Machine-learning estimates, not calculations

Task: estimate the surrogate HSE06 result for Mg on Sn's site next to interstitial Cr in rutile SnO2.
Answer: defect-pair binding energy for Mg_Sn(-1) + Cr_i(+3) → Mg_Sn–Cr_i(+2) 2.94 eV